- hexagonal Ca7Ge2O8(OH)6 (space group P6_3): ML-r2SCAN conduction-band effective mass 0.50 m_0
- V3Sb(100)/KNdTe2(0001) Schottky contact: ML-r²SCAN+rVV10 with HSE06 band edges (remark: this method failed a lab check; 4f levels left out) Schottky barrier to the conduction band 0.51 eV
- orthorhombic Li6CeHfTi2N8 (space group P2_12_12), 300 K: ML-r2SCAN isotopically pure lattice thermal conductivity 5.9 W/m-K
- tetragonal CuNiGeO4 (space group P4_322), (001) surface: ML-r²SCAN+U E_surf 1.32 J m⁻²